Estimates, from a fitted model

Columns: ML-estimated E_g [electronvolts]; ML-estimated Debye characteristic temperature [kelvins]; ML-estimated formation enthalpy [eV per atom]
Gd2Sb2Au2Se9 1.0 176 -0.79
VIrIn [F-43m] 0.28 266 -0.29
CeDyGeSe4 1.2 233 -1.61
GeTb1.7Pr0.3Te4 [R-3m] 0.61 196 -1.16
S4H19Cs19Hg7N4Se19 1.9 124 -0.67
RbBaCO3F 6.2 270 -2.63
Sr3S4 2.6 287 -2.05
Mn0.98Si0.02O2 1.0 672 -1.84
NbNiO3 2.3 460 -2.24
Rb2Pr2Ge3O10 4.5 371 -2.60
Na2TiS4I2 1.6 191 -1.09
GdErSe3 [Pnma] 1.6 223 -2.08
Mg0.2Cu1.8O 2.2 238 -0.80
Ba4Sb3S8Br 2.1 208 -1.45
Ba2AuSi3 [Fddd] 0.23 266 -0.64
CdS0.51Te0.49 1.7 178 -0.62
Al4PbS7 3.2 287 -1.20
AgOPrS 2.5 281 -2.13
Cs2PbI5Cl 1.7 98.8 -1.15
Rb1.96K0.04Nd2Ti3O10 3.4 447 -3.28
K3SnF7 7.0 271 -2.94
Cl2Hg3N4Sn2 1.8 200 -0.08
Na2Be3CuSb 1.0 357 -0.13
Ca2NCl 3.0 437 -1.81